Machine-learning estimates, not calculations

When trigonal Sc2C(01-11)/cubic NdSb(100) is calculated with ML-estimated r²SCAN+rVV10, the interfacial work of separation is 1.4 J m-2.
We ran ML-estimated r²SCAN+rVV10 on tetragonal Co2B(101)/cubic CeO2(111) (remark: this method failed a lab check: work of separation) and found that its interfacial work of separation is 1.9 J m-2.
We ran ML-estimated r²SCAN+rVV10 on tetragonal PdHg(101)/tetragonal SrHCl(001) (remark: this method failed a lab check: work of separation) and found that its interfacial work of separation is 0.4 J m-2.
We ran ML-estimated r²SCAN+rVV10 on Ga(010) bonded to Ti-terminated PbTiO3(100) (tetragonal perovskite structure) (remark: this method failed a lab check: a work of adhesion's change between two substrates) and found that its interfacial work of separation is 0.8 J m-2.